These calculated values have been blurred a little, so none is exact

bixbyite In2O3, 1NN complex of Si at a site normally held by In with substitutional Hf on the In site by approximate HSE06 → binding energy with pair and constituents neutral -0.1 eV